ML-r2SCAN+rVV10 with HSE06 band edges gives HfS2(0001) (P-3m1) grown on GaAs(110) (F-43m) a valence offset (film less substrate) of -1.48 eV.
ML-r2SCAN+rVV10 with HSE06 band edges predicts that I4/mmm La2O2Te(103) on I-42d CuBS2(103) has a valence offset (film less substrate) of 0.70 eV.
ML-r2SCAN+rVV10 with HSE06 band edges gives BAs(110) (F-43m) grown on Pb3O4(100) (Pbam) a valence offset (film less substrate) of 0.99 eV.
ML-r2SCAN+rVV10 with HSE06 band edges predicts that Fm-3m LiI(100) on R-3c Al2O3(0001) has a valence offset (film less substrate) of 2.17 eV.
ML-r2SCAN+rVV10 with HSE06 band edges predicts that Ba2ZnSb2(011) (Ibam) grown on LaOS(111) (Cmce) has a valence offset (film less substrate) of 1.16 eV.
ML-r2SCAN+rVV10 with HSE06 band edges gives Sr3GeO(100) (Pnma) grown on GaSb(111)A (F-43m) a valence offset (film less substrate) of 0.13 eV.
ML-r2SCAN+rVV10 with HSE06 band edges predicts that ZnS(110) (F-43m) grown on RbDyO2(0001) (R-3m), lattice match 2 (remark: 4f levels left out) has a valence offset (film less substrate) of -2.75 eV.
ML-r2SCAN+rVV10 with HSE06 band edges gives LaYO3(100) (Pnma) grown on CaO2(001) (I4/mmm) a valence offset (film less substrate) of 0.09 eV.
ML-r2SCAN+rVV10 with HSE06 band edges gives Zr2N2S(0001) (P63/mmc) grown on BaSnO3(110) (Pm-3m) a valence offset (film less substrate) of 2.37 eV.
ML-r2SCAN+rVV10 with HSE06 band edges predicts that PdSe2(001) (Pbca) grown on Mg2SiO4(100) (Pnma) has a valence offset (film less substrate) of 1.59 eV.
ML-r2SCAN+rVV10 with HSE06 band edges gives ScAuSn(100) (F-43m) grown on BaTiO3(100) (Amm2), lattice match 3 a valence offset (film less substrate) of 3.62 eV.
ML-r2SCAN+rVV10 with HSE06 band edges gives P63/mmc CuAlO2(10-10) on I-42d MgSiAs2(101) a valence offset (film less substrate) of -1.52 eV.
ML-r2SCAN+rVV10 with HSE06 band edges predicts that CdTe(110) (F-43m) grown on YAlO3(001) (Pnma) has a valence offset (film less substrate) of 2.50 eV.
ML-r2SCAN+rVV10 with HSE06 band edges predicts that Bi4Te3(10-11) (R-3m) grown on BaSnO3(100) (Pm-3m) has a valence offset (film less substrate) of 2.61 eV.
ML-r2SCAN+rVV10 with HSE06 band edges gives SiGe(110) (F-43m) grown on ZnO(0001)A (P63mc) a valence offset (film less substrate) of 2.17 eV.
ML-r2SCAN+rVV10 with HSE06 band edges gives BaO(100) (Fm-3m) grown on Ca3WO6(001) (P21/c) a valence offset (film less substrate) of 1.23 eV.
ML-r2SCAN+rVV10 with HSE06 band edges predicts that ZrSe2(0001) (P-3m1) grown on BaMoO4(001) (I41/a) has a valence offset (film less substrate) of 2.05 eV.
ML-r2SCAN+rVV10 with HSE06 band edges predicts that Sr2Si(001) (Pnma) grown on Rb2CaH4(001) (I4/mmm) has a valence offset (film less substrate) of 3.38 eV.
ML-r2SCAN+rVV10 with HSE06 band edges gives GeAsSe(001) (Pnna) grown on CaS(100) (Fm-3m) a valence offset (film less substrate) of -0.52 eV.
ML-r2SCAN+rVV10 with HSE06 band edges predicts that TbAsO4(100) (I41/amd) grown on InP(111)A (F-43m), lattice match 2 (remark: 4f levels left out) has a valence offset (film less substrate) of -3.98 eV.
ML-r2SCAN+rVV10 with HSE06 band edges predicts that F-43m BeTe(100) on P-4m2 Ga2AsP(100) [zincblende (110)] has a valence offset (film less substrate) of 0.01 eV.
ML-r2SCAN+rVV10 with HSE06 band edges predicts that Ima2 Ba2In2O5(100) on F-43m TiCoSb(110) has a valence offset (film less substrate) of -0.93 eV.
ML-r2SCAN+rVV10 with HSE06 band edges predicts that Pm-3m SrZrO3(110) on Pa-3 MgSe2(110) has a valence offset (film less substrate) of -1.88 eV.
ML-r2SCAN+rVV10 with HSE06 band edges predicts that ZnWO4(110) (P2/c) grown on BaSnTe3(110) (Pm-3m) has a valence offset (film less substrate) of -3.37 eV.
ML-r2SCAN+rVV10 with HSE06 band edges predicts that Hg2GeSe4(001) (I-4) grown on ZnGeN2(100) (Pna21) has a valence offset (film less substrate) of 0.35 eV.
ML-r2SCAN+rVV10 with HSE06 band edges gives BaTiO3(110) (P4mm) grown on Sr2NBr(10-14) (R-3m) a valence offset (film less substrate) of -2.61 eV.
ML-r2SCAN+rVV10 with HSE06 band edges predicts that Y2Si2O7(110) (C2/m) grown on NaInSe2(10-14) (R-3m) has a valence offset (film less substrate) of -2.21 eV.
ML-r2SCAN+rVV10 with HSE06 band edges predicts that Ga2AsP(100) (P-4m2) [zincblende (110)] grown on CdTe(100) (F-43m) has a valence offset (film less substrate) of 0.09 eV.
ML-r2SCAN+rVV10 with HSE06 band edges gives NiBr2(0001) (R-3m) grown on GaBO3(10-14) (R-3c) a valence offset (film less substrate) of 2.01 eV.
ML-r2SCAN+rVV10 with HSE06 band edges gives AlF3(10-14) (R-3c) grown on LaAlO3(110) (Pm-3m) a valence offset (film less substrate) of -3.64 eV.
ML-r2SCAN+rVV10 with HSE06 band edges gives Nd2O2Se(0001) (P-3m1) grown on AlAs(110) (F-43m), lattice match 2 (remark: 4f levels left out) a valence offset (film less substrate) of -0.87 eV.
ML-r2SCAN+rVV10 with HSE06 band edges predicts that Fm-3m NaBr(110) on P42/mnm MnF2(110) has a valence offset (film less substrate) of -0.37 eV.